Estimated by a model fitted to DFT

Q: What does ML-HSE06 give for W atom at an interstitial site carrying total charge +2 in C (Fd-3m) (diamond-cubic)?
A: The migration barrier is 3.1 eV.

Task: estimate the ML-estimated r2SCAN result for vacancy-mediated hafnium diffusion in CaF2 (Fm-3m) (fluorite-type, on Ca's site, paired with a vacancy of Ca, charge 0).
Answer: diffusion barrier 2.86 eV

Task: estimate the estimated r2SCAN result for Cu on Ga moving with a neighbouring V_Ga in the -5 charge state in zinc-blende GaAs.
Answer: activation energy for migration 1.93 eV

Q: What does ML-estimated r2SCAN give for the +2 state of Se in interstitial configuration in SiO2 (P3221) (α-quartz)?
A: The activation energy for migration is 0.58 eV.

Q: What does ML-estimated r2SCAN give for interstitial Ti, q = 0 in germanium?
A: The migration enthalpy is 1.2 eV.

Task: estimate the ML-predicted r2SCAN result for Bi on interstitial sites in the +1 charge state in ZrO2 (monoclinic).
Answer: migration barrier 2.05 eV

Q: What does ML-HSE06 give for Ti interstitial [+2] in bixbyite In2O3?
A: The migration enthalpy is 1.51 eV.

Task: estimate the ML-r2SCAN result for interstitial Cr in the +2 charge state in rutile TiO2.
Answer: diffusion barrier 1.42 eV